ML-estimated melting temperature (KSb4Br13): 455 kelvins
The reference value for the ML-estimated melting point of ErMo2 [P63/mmc] is 2066 K.
In contrast, HoSCl has an ML-estimated melting point of 2023 K.